- (11-1) monoclinic Na5In2SbTe4S4 surface (space group P2, no. 3): ML-r2SCAN+rVV10 E_vac − E_VBM 5.2 eV
- (110) orthorhombic SrSnO2 surface (space group Aea2, no. 41): ML-r2SCAN+rVV10 E_vac − E_VBM 4.3 eV